# Predictions of a model fitted to DFT for known or invented materials

Calculations on a (110) slab of cubic YNiBi in F-43m (from the bulk band edges) with ML-DFT-r2SCAN yield an ionization potential of 3.57 eV.
Calculations on antimony(01-12)/monolayer germanium selenide with ML-r2SCAN+rVV10 yield a rigid work of separation of 0.43 J/m2.
Calculations on amorphous Ge8S59Te33 with ML-r2SCAN+rVV10 (remark: a learned potential made the glass) yield a density ρ of 3.72 g/cc.
With ML-DFT-r2SCAN, we obtain for orthorhombic Rb2HgH4 in Fddd an E_form of -0.19 eV/atom.
Calculations on tetragonal ZrHY in I-42d with ML-DFT-HSE06 yield an estimated energy gap of 0.00 eV.
With ML-r2SCAN with hybrid band edges, we obtain for amorphous Nb2O5 on SiGe3 (remark: a learned potential made the glass; this method failed a lab check) a ΔEc (insulator relative to the semiconductor) of 0.63 eV.
Calculations on NaZr2(AsO4)3 in R-3c with ML-DFT-r2SCAN (remark: without LO-TO splitting) yield an ω_max(Γ) of 1017 cm⁻¹.
With ML-r2SCAN+U, we obtain for tetragonal Sr2CaMoO6 in I4/m (calculated at 300 K) a lattice thermal conductivity without isotope scattering of 1.71 W/m-K.
Calculations on (Ge,Sc)Ox-inserted amorphous SiO2/HfO2 (inserted cations: 50% Ge, 50% Sc) with ML-DFT-r2SCAN (remark: a learned potential made the glass; this method failed a lab check; the HfO2 is largely crystalline) yield a ΔVth of -0.090 V.
Calculations on ZrMnSe4 in bilayer form with ML-r2SCAN+rVV10 (remark: this method failed a lab check) yield an energy per unit area required to separate the layers of 0.319 J/m2.
Calculations on rhombohedral Sr8TbSc7Fe8 in R-3m with ML-DFT-r2SCAN (remark: 4f levels left out) yield an estimated energy gap of 0.00 eV.
With ML-DFT-r2SCAN, we obtain for the Ti2Cu3/gallium nitride (0001) metal-semiconductor junction an interfacial energy of -0.30 J/m2.